At the ML-r²SCAN+rVV10 level, monoclinic CaBiTaO₅ in P2₁/c, No. 14 shows a shear modulus of 43.5 GPa.